formula	space group	case	theory	remark	result
MgBeSe2	Pna21	-	ML-r2SCAN	-	electron effective mass 0.33 m_e
F-43m BeS(110) on Pmn21 Cu2CdSiSe4(010)	-	-	ML-r2SCAN+rVV10 with HSE06 band edges	-	valence offset (film less substrate) -1.46 eV
Mg2GeP4	Pnma	vacant Ge site (Va_{Ge}), growth conditions giving the lowest defect formation energy	ML-r2SCAN with HSE06 band edges	further charges may be stable	formation energy with Fermi level in mid gap 1.83 eV
YP (100)/MgO2H2 (0001)	-	-	ML-r2SCAN+rVV10	this method failed a lab check	work of separation 0.43 J/m²
Nb (110) deposited on MgO (110) (rock salt type)	-	-	ML-r2SCAN+rVV10 with HSE06 band edges	-	electron barrier 2.41 eV
CdSbP	C2	In at the P position (In_{P})	ML-HSE06	further charges may be stable	transition level above valence band (0/-1) 0.39 eV
LiInAlSbO6	Pna21	-	ML-r2SCAN+rVV10	-	formation energy -2.25 eV/atom
CsRbTlAlS4	C2/c	-	ML-r2SCAN	-	shear modulus 7.7 GPa
Zr3AuP (zirconium gold phosphide)	Cmcm	-	ML-r2SCAN	-	shear modulus 61 GPa
Sc3MnAlS7 (scandium manganese aluminum sulfide)	P63	-	ML-r2SCAN	without LO-TO splitting	highest zone-center phonon 474 cm-1
K2CuSi (potassium copper silicide)	Cmcm	-	ML-DD-r2SCANH with spin-orbit coupling	-	estimated band gap 1.21 eV
ScAu2Al	Fm-3m	(221) surface	ML-LDA	-	surface energy 1.45 J/m2
amorphous Si16.5Ba16.5B9.3O45.5N12.1	-	-	ML-r2SCAN+rVV10	a learned potential made the glass	formation energy -2.65 eV/atom
ThGeS	Cmcm	(112) surface	ML-r2SCAN	-	adsorption energy of H by r2SCAN -0.19 eV
Ruddlesden–Popper Sr3Sn2O7	Cmc21	Sn vacancy (Va_{Sn}) diffusion, ion charge: 3, path: the easiest	ML-HSE06 on a learned potential's paths	-	migration barrier 2.11 eV
β-(AlxGa1−x)2O3 (x = 0.25)/β-Al1.25In0.5Ga0.25O3 heterojunction on a (010) β-In0.25Ga1.75O3 substrate	-	-	an ML model of a dielectric-dependent hybrid+SOC	this method failed a lab check	hole barrier from the first layer into the second 0.25 eV
SrAgScSe3 (strontium silver scandium selenide)	P21/m	-	ML-r2SCAN	without LO-TO splitting	highest zone-center phonon 244 cm-1
MgMo6S8	R-3	-	ML-r2SCAN	-	bulk modulus 75 GPa
Cu (111) deposited on Li2O (110) (antifluorite type)	-	-	ML-r2SCAN+rVV10 with HSE06 band edges	-	electron barrier 3.66 eV
CaBi2O4 (calcium bismuth oxide)	C2/m	(001) facet, from the bulk band edges	ML-r2SCAN	-	ionization potential 5.51 eV
RbIn2Ge6SbAs3	P3m1	-	ML-PBEsol	-	resistivity at 300 K 57 μΩ cm
InAs (110)–TaNi3 interface	-	-	ML-r2SCAN	-	interface energy 1.05 J/m²
CaMnP2O7	P21/c	-	ML-HSE06	-	electronic permittivity 2.71
Mn2CoPtN (manganese cobalt platinum nitride)	P4/mmm	(001) facet	ML-r2SCAN	-	work function 4.28 eV
P8H11Br2NPtSe	P-1	-	ML-r2SCAN+rVV10	-	electron effective mass 1.66 m_e
In0.125Al0.3125Ga0.5625As/In0.4375Ga0.5625As0.6875Sb0.3125 on In0.375Al0.625As(001)	-	-	ML-HSE06+SOC	this method failed a lab check	hole barrier from the first layer into the second -0.54 eV
amorphous Zr19.7Zn15.1Na7.1O58.1	-	-	ML-r2SCAN	a learned potential made the glass	static dielectric constant 17.9
C30H22Ge8Po2	P-1	-	ML-HSE06	-	estimated band gap 2.09 eV
MoSi2N4 monolayer in contact with Nb2CS2	-	-	ML-r2SCAN+rVV10	-	unrelaxed work of separation 0.33 J/m²
monolayer WSSe (Se side down) on TaN(110)	-	-	ML-r2SCAN+rVV10	-	unrelaxed work of separation 1.15 J/m²
amorphous Si22.6Sr7.8Al6.7O63	-	-	ML-r2SCAN	a learned potential made the glass	estimated gap with tail states 4.43 eV
amorphous TiWZr (atomic ratio Ti:W:Zr = 57:33:10)	-	-	ML-r2SCAN	a learned potential made the glass	formation energy 0.19 eV/atom